Estimates, from a fitted model

# ML-estimated highest phonon frequency [THz]; ML-estimated Young's modulus [GPa]; ML-estimated formation enthalpy [eV atom⁻¹]; ML-estimated volume per atom [Å³ per atom]; ML-estimated polycrystalline shear modulus [GPa]
Sn0.8973Ge0.0997Se is 5.8, 42.6, -0.42, 26.7, 17.4
Ba3NaCrO6 is 23, 87, -2.65, 16.44, 33.4
KFeAs is 8.6, 52, -0.40, 23.4, 20.4
HoFe3B4O12 is 39, 171, -2.47, 9.83, 64
CrSe5Pb3Br2 is 8.4, 32.4, -0.58, 27.2, 12.8
LuW2Sb3O12 is 28, 103, -2.13, 13.79, 42.2
Sc4Te2N2O (C2/m) is 20, 119, -2.12, 18.11, 45.8
Nd6MnTe2 is 4.8, 65, -0.78, 29.2, 25.1
C6Se is 58, 63, 0.31, 12.82, 26.3
La3Te (Pm-3n) is 3.9, 64, -0.90, 32.6, 25.2
Li4LuBPd2O9 is 30, 129, -2.05, 10.25, 51
AsInO4 is 29, 116, -1.69, 12.81, 45.1
Ce0.05Sr0.95AuP is 7.2, 98, -0.95, 22.9, 39.7
In6Ag2Se9S is 9.0, 39.9, -0.58, 27.6, 15.2
CuAuO5 is 26, 62, -0.11, 13.14, 24.0
NaYbAs2Se3S2 is 9.9, 38.5, -0.86, 24.2, 14.9